ruthenium monosilicide (110)/AgScO2(01-12) heterojunction by ML-r²SCAN+rVV10 with HSE06 band edges -> barrier height for holes going from RuSi to AgScO2 2.14 eV
Pnma LaFeO3(110) on C2/m AlNbO4(001), fit 2 by ML-r²SCAN+rVV10 with HSE06 band edges -> barrier height for holes going from LaFeO3 to AlNbO4 1.22 eV
LiAlGe(110)/Mg3NF3(100) heterojunction by ML-r²SCAN+rVV10 with HSE06 band edges -> barrier height for holes going from LiAlGe to Mg3NF3 3.55 eV
ruthenium monosilicide (110)/Bi2GeO5(100) heterojunction by ML-r²SCAN+rVV10 with HSE06 band edges -> barrier height for holes going from RuSi to Bi2GeO5 2.67 eV
copper aluminum diselenide (101)/cadmium tin phosphide (100) heterojunction by ML-r²SCAN+rVV10 with HSE06 band edges -> barrier height for holes going from CuAlSe2 to CdSnP2 -0.19 eV
platinum dioxide (100)/titanium disulfide (0001) heterojunction by ML-r²SCAN+rVV10 with HSE06 band edges -> barrier height for holes going from PtO2 to TiS2 -1.08 eV
magnesium fluoride (110)/Ca3BiN(110) heterojunction by ML-r²SCAN+rVV10 with HSE06 band edges -> barrier height for holes going from MgF2 to Ca3BiN -7.25 eV
Cs2Se3(010)/CuBS2(101) heterojunction by ML-r²SCAN+rVV10 with HSE06 band edges -> barrier height for holes going from Cs2Se3 to CuBS2 0.03 eV
P-3m1 TiS2(0001) on Fm-3m PbS(110), fit 3 by ML-r²SCAN+rVV10 with HSE06 band edges -> barrier height for holes going from TiS2 to PbS -0.44 eV
Pnma La2TiO5(001) on R-3m RbYS2(10-11) by ML-r²SCAN+rVV10 with HSE06 band edges -> barrier height for holes going from La2TiO5 to RbYS2 -1.10 eV
hafnium oxide (011) [Pbca]/Cs2HgO2(110) heterojunction by ML-r²SCAN+rVV10 with HSE06 band edges -> barrier height for holes going from HfO2 to Cs2HgO2 -0.43 eV
indium(I) iodide (111)/ferroelectric orthorhombic hafnium oxide (110) heterojunction by ML-r²SCAN+rVV10 with HSE06 band edges -> barrier height for holes going from InI to HfO2 3.35 eV
calcium oxide (100)/Ba2NBr(10-14) [R-3m] heterojunction by ML-r²SCAN+rVV10 with HSE06 band edges -> barrier height for holes going from CaO to Ba2NBr -1.95 eV
nickel ferrite (100) [spinel (110)]/Cu2CdGeTe4(001) heterojunction by ML-r²SCAN+rVV10 with HSE06 band edges -> barrier height for holes going from NiFe2O4 to Cu2CdGeTe4 -1.42 eV
AlGaN2(010) [wurtzite (10-10)]/zinc metagermanate (0001) heterojunction by ML-r²SCAN+rVV10 with HSE06 band edges -> barrier height for holes going from AlGaN2 to ZnGeO3 1.59 eV
gadolinium aluminate (100)/manganese sulfide (100) heterojunction by ML-r²SCAN+rVV10 with HSE06 band edges (remark: 4f levels left out) -> barrier height for holes going from GdAlO3 to MnS -3.11 eV
hafnium triselenide (10-1)/barium trisulfide (001) heterojunction by ML-r²SCAN+rVV10 with HSE06 band edges -> barrier height for holes going from HfSe3 to BaS3 1.42 eV
indium nitride (10-10)/bismuth metasilicate (110) heterojunction by ML-r²SCAN+rVV10 with HSE06 band edges -> barrier height for holes going from InN to Bi2SiO5 1.07 eV
Fm-3m Rb2O(110) on Fm-3m SnTe(110) by ML-r²SCAN+rVV10 with HSE06 band edges -> barrier height for holes going from Rb2O to SnTe -1.32 eV
lead tetrafluoride (001)/hafnium silicate (110) heterojunction by ML-r²SCAN+rVV10 with HSE06 band edges -> barrier height for holes going from PbF4 to HfSiO4 -2.07 eV
silver oxide (100)/copper indium sulfide (101) heterojunction by ML-r²SCAN+rVV10 with HSE06 band edges -> barrier height for holes going from Ag2O to CuInS2 -0.21 eV
CaCd2Sb2(0001)/platinum tetrafluoride (100) heterojunction, coincidence cell 2 by ML-r²SCAN+rVV10 with HSE06 band edges -> barrier height for holes going from CaCd2Sb2 to PtF4 2.03 eV
P42/mnm GeO2(101) on P63/mmc MoS2(0001) by ML-r²SCAN+rVV10 with HSE06 band edges -> barrier height for holes going from GeO2 to MoS2 -2.84 eV
cesium lead fluoride (100)/silicon(111) heterojunction, coincidence cell 3 by ML-r²SCAN+rVV10 with HSE06 band edges -> barrier height for holes going from CsPbF3 to Si -0.63 eV
mercuric iodide (001)/platinum(II) sulfide (101) heterojunction, coincidence cell 2 by ML-r²SCAN+rVV10 with HSE06 band edges -> barrier height for holes going from HgI2 to PtS -0.80 eV
silica(100) [I-42d]/calcium manganite (010) heterojunction by ML-r²SCAN+rVV10 with HSE06 band edges -> barrier height for holes going from SiO2 to CaMnO3 -1.34 eV
P4mm PbTiO3(100) on P3221 SiO2(10-10) by ML-r²SCAN+rVV10 with HSE06 band edges -> barrier height for holes going from PbTiO3 to SiO2 1.98 eV
calcium orthogermanate (101)/germanium(111) heterojunction by ML-r²SCAN+rVV10 with HSE06 band edges -> barrier height for holes going from Ca2GeO4 to Ge -3.53 eV
thallium antimony telluride (0001)/beryllium sulfide (110) heterojunction by ML-r²SCAN+rVV10 with HSE06 band edges -> barrier height for holes going from TlSbTe2 to BeS 3.24 eV
P2/c YTaO4(001) on F-43m GaSb(110) by ML-r²SCAN+rVV10 with HSE06 band edges -> barrier height for holes going from YTaO4 to GaSb -4.30 eV
barium hexafluorotitanate (10-10)/tetragonal hafnium oxide (001) heterojunction, coincidence cell 3 by ML-r²SCAN+rVV10 with HSE06 band edges -> barrier height for holes going from BaTiF6 to HfO2 -2.42 eV
cadmium telluride (110)/dicalcium stannide (101) heterojunction by ML-r²SCAN+rVV10 with HSE06 band edges -> barrier height for holes going from CdTe to Ca2Sn -1.30 eV